Machine-learning estimates, not calculations

Formula & Method & Remark & Result \\
\hline
MgAl$_2$C$_2$(0001) [P$\bar{3}$m1] with a Nd$_2$O$_3$(01$\bar{1}$1) [P$\bar{3}$m1] overlayer & surrogate r2SCAN+rVV10 & - & ideal work of separation (W$_{sep}$) 1.1 J/m^2 \\
Sc(0001) on Ta2O5(100) (B-type pentoxide structure) & surrogate r2SCAN+rVV10 & this method failed a lab check: a work of adhesion's change between two substrates & separation work 3.2 J/m^2 \\